AcMnVO$_5$ in P$\bar{1}$, #2, 300 K by ML-r2SCAN+U => isotopically pure lattice thermal conductivity 2.9 W/mK
BaMn2F6 in Amm2 by ML-r2SCAN+U+rVV10 => m$_e$* 0.5 mₑ
BiAl2O5 in #58, Al/Bi site exchange, charge: 0 by ML-r2SCAN meta-GGA => close anti-site pair energy 2.2 eV
YAl$_4$GaO$_9$ in C2/m, #12 by ML-HSE06 hybrid DFT => predicted bandgap 5.7 eV
SrCa$_2$Cu in P4/mmm, #123 by ML-r2SCAN, from the Fermi surface => mean plasma energy ħω_p 4.0 eV
La$_2$O$_3$-Al$_2$O$_3$-B$_2$O$_3$-SiO$_2$ glass (molar ratio 69.2:11.5:11.5:7.7) by ML-r2SCAN+rVV10 (remark: a learned potential made the glass) => mass density (ρ) 5.6 g/cc
Ni$_2$C(111) surface in Pnnm, #58 by ML-r2SCAN meta-GGA => E$_{vac}$ − E$_F$ 5.2 eV
Co(0001) on SnO2-ended BaSnO3(001) (cubic perovskite structure) by ML-r2SCAN+rVV10 (remark: this method failed a lab check) => interfacial work of separation 1.9 J/m^2
Mg$_2$Ir$_2$Ga(111) surface in P4/mbm, #127 by an ML model of the study of adsorption in HSE06+D4 (starting from r2SCAN's structures) => ΔE$_{ads}$(OH) at the HSE06-D4 level -1.1 eV
Ce2Tc3Ga in P63/mmc, (0001) surface by ML-r2SCAN meta-GGA => E$_{ads}$(O) from r2SCAN -1.4 eV
AlAs0.25P0.75/Ge on Ge(001) by ML-HSE06+SOC (remark: this method failed a lab check) => valence band discontinuity ΔE$_v$ (positive if higher in AlAs$_{0.25}$P$_{0.75}$) -1.4 eV
AgMg(110) bonded to polar orthorhombic hafnia-structured ZrO$_2$(100) by ML-r2SCAN+rVV10 (remark: this method failed a lab check) => interfacial work of separation 1.2 J/m^2
Al$_3$CoAgRh in Amm2, #38 by ML-r2SCAN meta-GGA => enthalpy of formation -0.5 eV atom⁻¹
S$_{45}$Ge$_{40}$Se$_9$Ga$_6$ glass by ML-r2SCAN+D3 (remark: a learned potential made the glass) => predicted bandgap without tail states 1.8 eV
HfO$_2$-ZrO$_2$-SiO$_2$-Ta$_2$O$_5$ glass (molar ratio 55.8:25.3:13.7:5.3) by ML-r2SCAN+rVV10 (remark: a learned potential made the glass) => energy of formation ΔE$_f$ -3.5 eV atom⁻¹
Y2In in Pnma, (101) surface by ML-r2SCAN+rVV10 => E$_{vac}$ − E$_F$ 3.5 eV